Values estimated by a neural network for materials that may not exist:

Within ML-r2SCAN+U and HSE06, cesium rubidium thorium bromide (Cs4Rb6Th5Br30) [C2, No. 5] is found to have a static permittivity of 6.9.
Within ML-DFT-r2SCAN, crystalline Hf3WN4 on amorphous HfSiO4 (remark: a learned potential made the glass; this method failed a lab check) is found to have an effective work function of 4.88 eV.
amorphous Hf74Al15Zr6Si5 oxide was studied in ML-r2SCAN+rVV10 (remark: a learned potential made the glass), where its density equals 8.20 g/cm³.
AlSb/GaAs0.1875Sb0.8125 on In0.375Ga0.625As(001) was studied in ML-HSE06 + SOC (remark: this method failed a lab check), where its hole barrier from the first layer into the second equals -0.30 eV.
Within ML-HSE06 + SOC, an AlSb/In0.3125Al0.6875As0.25Sb0.75 heterostructure, pseudomorphic on InAs(001) (remark: this method failed a lab check) is found to have a hole barrier from the first layer into the second of -0.05 eV.
Within ML-DFT-r2SCAN, PtCoO2 on AlGaN2(000-1) is found to have an interface energy of -2.34 J/m².
amorphous Co89B7P4 was studied in ML-DFT-r2SCAN (remark: a learned potential made the glass), where its formation energy equals 0.06 eV/atom.
The (10-1) surface of V9Sb7O32 [P-1] (from the bulk band edges) was studied in ML-DFT-HSE06, where its ionization energy equals 6.33 eV.